Read every value below as a machine-learned estimate of what the stated method would give, not as a calculation or measurement. Some random noise has been added.

For Ti(0001)/rock salt-type HfC(001) with B at a dose of 3.7e14 cm^-2 between film and substrate (remark: this method has passed no lab check, and failed one on pairs that react), the ML-estimated r2SCAN+rVV10 relaxed work of adhesion is 3.57 J/m².
In this work, the relaxed adhesion energy (work per area to split the interface, minimized over which surface keeps the impurity) for TiAl(101) on AlF3(01-12) (rhombohedral trifluoride structure) with a sheet density of 3.5e14 F atoms per cm² between them (remark: this method failed a lab check: a work of adhesion's change between two substrates) at the ML-estimated r2SCAN+rVV10 level is 0.68 J/m2.
Our ML-estimated r2SCAN estimate of the relaxed interfacial work of separation for a film of NiAl(110) on γ-LiAlO2-type LiAlO2(100) with F at an areal density of 10.1 nm^-2 at the interface (remark: not checked against measurements) is 0.39 J/m2.
The ML-estimated r2SCAN+rVV10 prediction for the relaxed work of separation (impurity left on the energetically preferred surface) of a film of Ru(0001) on Si3N4(10-10) (β-silicon nitride structure) with F at a coverage of 0.21 ML at the interface (remark: this method failed its lab check) is about 0.3 J/m2.
The relaxed interfacial work of separation that ML-estimated r2SCAN assigns to the interface between TiAl(101) and IrO2(100) (rutile structure) containing F at an areal density of 2.8 nm^-2 (remark: not checked against measurements) is 4.5 J/m2.
